Estimates, from a fitted model

For each compound: ML-estimated volume per atom [Å³]; ML-estimated Debye temperature [K]
SnH8C2S2O6: 11.22 250
ReBi3O8: 14.57 250
Ce2YO2: 21.3 270
TaRh8: 14.04 440
NdCu3Sb0.3Ru3.7O12: 10.45 480
In2H16C6S5N2: 12.48 230
Ca2Si5Co3: 15.43 490
SrCrGdO4: 12.84 480
Y4GaErS9: 22.0 310
H4SeBr2N8F4: 14.21 190
NaEuSn: 31.1 200
Rb3Fe5P6O24: 13.83 430
KMnBTi2HO9: 11.54 500
TaPO: 13.58 420
CsTl3V4H6O15 [P2_1/c]: 14.50 220
CsGeNO: 19.13 260
Sr3Li4Cd5Sn5: 25.2 220
SrNb2As2O11: 14.08 410
Ho2As5F21: 15.80 220
EuH18I3O9: 12.68 220
ScH9N2Cl6: 14.62 260
LuCoIr: 16.11 260
LiMn1.2Ti0.8O4: 10.31 560
CaWF7: 15.50 280